Estimated by a model fitted to DFT

According to ML-estimated DFT-HSE06, a defect pair of a carbon interstitial defect and a fluorine interstitial defect in monoclinic hafnium(IV) oxide (P2_1/c, monoclinic) has a binding energy (positive if they attract) (C_i(-3) + F_i(-1) → C_i–F_i(-4)) of -0.18 eV.

According to ML-estimated DFT-HSE06, a defect pair of gallium at the oxygen position and the oxygen self-interstitial in cubic yttrium sesquioxide (Ia-3, cubic) has a binding energy (positive if they attract) (Ga_O(0) + O_i(-2) → Ga_O–O_i(-2)) of 0.86 eV.

At the estimated DFT-r2SCAN level, silicon diffusing interstitially in rhombohedral yttrium oxide fluoride (R-3m, rhombohedral) (rhombohedral, q = +4) shows a migration barrier of 2.08 eV.

According to surrogate DFT-HSE06, Cl on S's site next to P on Zn's site in zinc-blende ZnS (F-43m) has a binding energy (positive if they attract) (Cl_S(+1) + P_Zn(-1) → Cl_S–P_Zn(0)) of 1.19 eV.

According to ML-DFT-HSE06, a defect pair of hafnium at the silicon position and sulfur at the oxygen position in alpha-quartz silicon(IV) oxide has a binding energy (positive if they attract) (Hf_Si(0) + S_O(+2) → Hf_Si–S_O(+2)) of 1.87 eV.

At the ML-predicted DFT-HSE06 level, Bi on Si's site next to interstitial Co in diamond cubic Si (Fd-3m) shows a binding energy (positive if they attract) (Fermi level at the valence band's top) of -0.42 eV.

According to ML-predicted DFT-HSE06, a defect pair of chlorine at the oxygen position and silicon at the indium position in bixbyite diindium trioxide has a binding energy (positive if they attract) (Cl_O(+1) + Si_In(+1) → Cl_O–Si_In(+2)) of -0.07 eV.

According to ML-estimated DFT-HSE06, a defect pair of tin at the aluminum position and strontium at the aluminum position in wurtzite aluminium nitride (remark: shallow levels aren't counted) has a transition level above valence band (0/-2) of 4.86 eV.

At the surrogate DFT-HSE06 level, a defect pair of rhenium at the hafnium position and a sodium interstitial defect in monoclinic ordered Hf0.5Zr0.5O2 (Pc, monoclinic) (ordered alloy) (remark: shallow levels aren't counted) shows a transition level above valence band (0/-1) of 4.58 eV.

According to estimated DFT-HSE06, a defect pair of beryllium at the gallium position and iron at the gallium position in zinc-blende gallium monoarsenide has a binding energy (positive if they attract) (Be_Ga(-1) + Fe_Ga(0) + h⁺ → Be_Ga–Fe_Ga(0)) of 0.13 eV.

According to estimated DFT-HSE06, Cu migration by the interstitial mechanism in YF3 (Pnma) (orthorhombic, charge +1) has a migration barrier of 1.08 eV.

At the estimated DFT-r2SCAN level, silicon diffusing interstitially in cubic red copper oxide (Pn-3m, cubic) (cuprite, q = +4) shows a migration barrier of 1.15 eV.

According to ML-predicted DFT-HSE06, a defect pair of antisite nitrogen on the gallium sublattice and a potassium interstitial defect in wurtzite gallium mononitride (remark: shallow levels aren't counted) has a transition level above valence band (+2/+1) of 1.11 eV.

According to estimated DFT-HSE06, N on O's site next to P on Zr's site in monoclinic ZrO2 (P21/c) has a binding energy (positive if they attract) (N_O(-1) + P_Zr(+1) → N_O–P_Zr(0)) of 0.99 eV.

At the ML-DFT-HSE06 level, a defect pair of lanthanum at the aluminum position and lithium at the aluminum position in corundum (aluminum(III) oxide) shows a binding energy (positive if they attract) (La_Al(+1) + Li_Al(+1) → La_Al–Li_Al(+2)) of 1.13 eV.

According to ML-DFT-r2SCAN, platinum diffusing interstitially in tetragonal zirconium(IV) silicate (I4_1/amd, tetragonal) (zircon-type, q = 0) has a migration barrier of 0.33 eV.

According to surrogate DFT-HSE06, a defect pair of lanthanum at the carbon position and phosphorus at the carbon position in 4H-carborundum has a binding energy (positive if they attract) (La_C(+1) + P_C(+1) → La_C–P_C(+2)) of 0.02 eV.

At the ML-DFT-HSE06 level, a defect pair of carbon at the germanium position and phosphorus at the germanium position in quartz-type germanium(IV) oxide shows a binding energy (positive if they attract) (C_Ge(0) + P_Ge(+1) → C_Ge–P_Ge(+1)) of 0.25 eV.

According to estimated DFT-HSE06, a defect pair of silver at the zinc position and an iron interstitial defect in wurtzite zinc monoxide (P6_3mc, hexagonal) (remark: shallow levels aren't counted) has a transition level above valence band (+2/+1) of 0.74 eV.

At the ML-DFT-HSE06 level, a defect pair of antisite silicon on the nitrogen sublattice and a lithium interstitial defect in β-trisilicon tetranitride shows a binding energy (positive if they attract) (Fermi level at mid-gap) of 0.43 eV.

At the surrogate DFT-HSE06 level, Ga on O's site next to Ge on Sn's site in rutile SnO2 (P42/mnm) shows a binding energy (positive if they attract) (Ga_O(+3) + Ge_Sn(0) → Ga_O–Ge_Sn(+3)) of 1.15 eV.

At the surrogate DFT-r2SCAN level, chromium diffusing interstitially in hexagonal beryllium monoxide (P6_3mc, hexagonal) (wurtzite, q = 0) shows a migration barrier of 1.06 eV.

According to ML-estimated DFT-HSE06, a defect pair of manganese at the gallium position and a phosphorus vacancy in 3C-gallium monophosphide has a binding energy (positive if they attract) (Fermi level at the conduction band's bottom) of 0.31 eV.

According to ML-predicted DFT-HSE06, Br on N's site next to Mg on B's site in BN (F-43m) has a binding energy (positive if they attract) (between neutral defects) of 5.54 eV.

According to estimated DFT-HSE06, Ge on La's site next to Na on La's site in hexagonal La2O3 (P-3m1) has a binding energy (positive if they attract) (between neutral defects) of 3.3 eV.

According to ML-DFT-HSE06, F on Te's site next to Ga on Cd's site in zinc-blende CdTe (F-43m) (remark: shallow levels aren't counted) has a transition level above valence band (+2/0) of 1.07 eV.

At the estimated DFT-HSE06 level, a defect pair of iron at the zinc position and tin at the zinc position in sphalerite zinc monoselenide (remark: shallow levels aren't counted) shows a transition level above valence band (+2/0) of 1.59 eV.

At the estimated DFT-r2SCAN level, potassium diffusing interstitially in cubic calcium difluoride (Fm-3m, cubic) (fluorite-type, q = +1) shows a migration barrier of 2.22 eV.

At the ML-estimated DFT-HSE06 level, a defect pair of a substitutional bismuth impurity and a sodium interstitial defect in germanium-I shows a binding energy (positive if they attract) (Bi_Ge(+1) + Na_i(+1) + 2 e⁻ → Bi_Ge–Na_i(0)) of 0.08 eV.

At the ML-estimated DFT-HSE06 level, a defect pair of boron at the zinc position and chlorine at the tellurium position in cubic zinc telluride (F-43m, cubic) (remark: shallow levels aren't counted) shows a transition level above valence band (+2/0) of 1.3 eV.